Properties predicted by machine learning for real and hypothetical materials (not first-principles results).

A lithium-on-calcium substitution in Ca<sub>3</sub>P<sub>2</sub>Se<sub>8</sub> (space group P2<sub>1</sub>/c, #14) was studied in ML-DFT-HSE06 (remark: further charges may be stable), where its transition level above valence band (0/-1) equals 0.33 eV.